amorphous SiO2/HfO2 with an oxide layer of 75% Tm and 25% Sm
functional: ML-r²SCAN
remark: a learned potential made the glass; this method failed a lab check; the HfO2 is largely crystalline
threshold-voltage change (ΔV_TH): -0.31 V

Lu₂O₆PtZn (P2₁/c), oxygen interstitial, at the defect's most favorable μ limit
functional: ML-r²SCAN with HSE06 band edges
remark: further charges may be stable
defect formation energy with E_F halfway between the VBM and CBM: 3.0 eV

amorphous GeSiSe (atomic ratio Ge:Si:Se = 10:12:78)
functional: ML-r²SCAN+D3
remark: a learned potential made the glass
form. energy: -0.2 eV/atom

Ba3Al2Ge2 (Immm)
functional: ML-r²SCAN
ω_p: 2.0 eV